formula & symmetry & system & functional & surface energy per unit area [J/m2] \\
\hline
ScZn9 & Cmmm & (100) surface & ML-r2SCAN meta-GGA & 1.07 \\
TaReP$_{2}$(11$\bar{2}$0) slab & P$\bar{6}$m2, hexagonal & - & ML-r2SCAN meta-GGA & 1.94 \\